Estimates for ideal, clean interfaces

estimated r2SCAN+rVV10 run on Os(10-10) [P6_3/mmc]/RbHoO2(10-11) [R-3m] (remark: this method failed a lab check: work of separation) finished: work of separation W_sep = 0.8 J/m^2
estimated r2SCAN+rVV10 run on TiAl(001) [P4/mmm]/TmAu(100) [Pm-3m] finished: work of separation W_sep = 3.5 J/m^2
estimated r2SCAN+rVV10 run on ZrB12(110) [Fm-3m]/V(110) [Im-3m] finished: work of separation W_sep = 6 J/m^2
estimated r2SCAN+rVV10 run on Ti3AlC(100) [Pm-3m]/Ti3AlC2(0001) [P6_3/mmc] finished: work of separation W_sep = 3.9 J/m^2
estimated r2SCAN+rVV10 run on Sr-terminated orthorhombic perovskite-type SrZrO3(010)–Ag(111) interface (remark: this method failed a lab check: a work of adhesion's change between two substrates) finished: work of separation W_sep = 0.8 J/m^2
estimated r2SCAN+rVV10 run on La2BiO2(101) [I4/mmm]/ZnAl2S4(110) [Fd-3m] (remark: this method failed a lab check: work of separation) finished: work of separation W_sep = 1.2 J/m^2
estimated r2SCAN+rVV10 run on P63/mmc AlTi4N3(0001) on P63/mmc RhTe(10-11) finished: work of separation W_sep = 3.9 J/m^2
estimated r2SCAN+rVV10 run on Al(100) [Fm-3m]/Cu(111) [Fm-3m] finished: work of separation W_sep = 3.1 J/m^2
estimated r2SCAN+rVV10 run on V3Sb(110) [Pm-3n]/ScSb(100) [Fm-3m] finished: work of separation W_sep = 2.6 J/m^2
estimated r2SCAN+rVV10 run on Mo2GaC(10-12) [P6_3/mmc]/Cr(100) [Im-3m] finished: work of separation W_sep = 4.1 J/m^2
estimated r2SCAN+rVV10 run on Pm-3m ThRh3(110) on P63/mmc Ta2GaC(0001) finished: work of separation W_sep = 5.6 J/m^2
estimated r2SCAN+rVV10 run on LaRh2(100) [Fd-3m]/TbAs(100) [Fm-3m] finished: work of separation W_sep = 2.2 J/m^2
estimated r2SCAN+rVV10 run on Fddd TiGe2(010) on P63/mcm Sc5Ge3(0001) finished: work of separation W_sep = 2.5 J/m^2
estimated r2SCAN+rVV10 run on NbB(010) [Cmcm]/Y2BiO2(103) [I4/mmm] finished: work of separation W_sep = 2.6 J/m^2
estimated r2SCAN+rVV10 run on Co(100) [Fm-3m]/LaOF(101) [P4/nmm] (remark: this method failed a lab check: work of separation) finished: work of separation W_sep = 1 J/m^2
estimated r2SCAN+rVV10 run on Na(100) [Im-3m]/CoGa3(100) [P4_2/mnm] finished: work of separation W_sep = 1.3 J/m^2